Calculated results with some random noise added

{"compound": "bixbyite indium oxide", "system": "N_O–Al_In", "method": "approximate HSE06", "E_bind (positive if bound) for n-type limit, EF = Ec [eV]": -0.24}
{"compound": "monoclinic hafnium oxide", "space_group": "P21/c", "system": "interstitial nitrogen (N_i) diffusion, charge state -3", "method": "approximate r2SCAN", "remark": "The r2SCAN search in 96 sites also met a path whose top is at only about 1.3 eV", "ΔEm for migration in the (1 0 0) plane [eV]": 3.49}
{"compound": "MoS2", "space_group": "P63/mmc", "system": "Co migration by the interstitial mechanism, bulk 2H, charge 0, unpaired electrons: 1", "method": "approximate r2SCAN", "ΔEm for migration in the (0 0 1) plane [eV]": 1.11}
{"compound": "fcc aluminum", "space_group": "Fm-3m", "system": "migration of the Sn_Al–V_Al pair", "method": "approximate r2SCAN", "barrier to long-range migration in three dimensions [eV]": 0.6}
{"compound": "4H-silicon carbide", "system": "Ga_Si–C_Si", "method": "approximate HSE06", "E_bind (positive if bound) for n-type limit, EF = Ec [eV]": 0.41}
{"compound": "beta-gallium oxide", "space_group": "C2/m", "system": "In_Ga–Ca_Ga", "method": "approximate HSE06", "(+/0) thermodynamic transition level above the valence band edge [eV]": 0.52}
{"compound": "cubic boron nitride", "space_group": "F-43m", "system": "V_N–Be_B", "method": "approximate HSE06", "remark": "v_N can rearrange into a lower defect", "E_bind (positive if bound) for Be_B′ + V_N• → (Be_B-V_N)× [eV]": 1.59}
{"compound": "zinc-blende indium phosphide", "space_group": "F-43m", "system": "interstitial nickel (Ni_i) diffusion, charge state 0", "method": "approximate r2SCAN", "barrier to long-range migration in three dimensions [eV]": 1.23}
{"compound": "antiferrodistortive strontium titanate", "system": "Sc_Ti–Sc_Ti", "method": "approximate HSE06", "remark": "sensitive to the host's soft mode; the perfect host can distort, which the reference lacks", "E_bind (positive if bound) for Sc_Ti′ + Sc_Ti′ → (Sc_Ti-Sc_Ti)′′ [eV]": 0.02}
{"compound": "monoclinic zirconia", "space_group": "P21/c", "system": "H_i–Y_Zr", "method": "approximate HSE06", "(+/0) thermodynamic transition level below the conduction band edge [eV]": 4.3}
{"compound": "3C-gallium phosphide", "system": "Si_Ga–Si_Ga", "method": "approximate HSE06", "(+/0) thermodynamic transition level above the valence band edge [eV]": 1.94}
{"compound": "Sc2O3", "space_group": "Ia-3", "system": "In migration by the vacancy mechanism, bixbyite, on Sc's site, paired with a vacancy of Sc, charge -3", "method": "approximate HSE06", "barrier to long-range migration in three dimensions [eV]": 2.78}
{"compound": "monoclinic HZO", "space_group": "Pc", "system": "W_Hf–Al_Hf, an ordered alloy", "method": "approximate HSE06", "E_bind (positive if bound) for EF = Ev + Eg/2 [eV]": 0.72}
{"compound": "theta-alumina", "system": "H_i–V_O", "method": "approximate HSE06", "E_bind (positive if bound) for V_O× + H_i′ → (V_O-H_i)′ [eV]": -0.06}
{"compound": "diamond-cubic Ge", "space_group": "Fd-3m", "system": "vacancy of Ge next to interstitial H", "method": "approximate HSE06", "E_bind (positive if bound) for neutral pair from neutral constituents [eV]": 1.8}
{"compound": "2H-WSe2", "space_group": "P63/mmc", "system": "vacancy of Se next to a vacancy of W", "method": "approximate HSE06", "remark": "a lower state of v_Se–v_W(-1) may be missing; the host may rearrange around v_Se–v_W(-2)", "(−/2−) thermodynamic transition level above the valence band edge [eV]": 1.26}